# Surrogate-model predictions

[ML-r2SCAN + SOC] Br2S2Th (C2/m, No. 12): conduction spin splitting = 0 meV
[ML-r2SCAN+U] MgO6PdTe (P42nm, No. 102), at 300 K: median speed (heat carriers) = 3.9 km/s